Estimates, from a fitted model

# ML-estimated lattice thermal conductivity κ_L [W/(m K)]; ML-estimated Debye temperature [K]
MnAg<sub>2</sub>Bi<sub>2</sub>Sb<sub>2</sub>S<sub>8</sub> is 0.60 191
R-3m Bi0.93Sb0.07 is 1.63 122
TiOS is 4.44 435
B<sub>2</sub>Se<sub>3</sub> is 5.9 204
Ge<sub>0.19</sub>Sb<sub>2</sub>Te<sub>0.81</sub>Ru is 1.31 249
Pnma Eu<sub>2</sub>Se<sub>0.56</sub>S<sub>2.44</sub> is 2.31 244
MnCuP<sub>0.9</sub>As<sub>0.1</sub> is 3.23 354
I4/mmm Zn<sub>2</sub>CdAs<sub>2</sub> is 1.00 222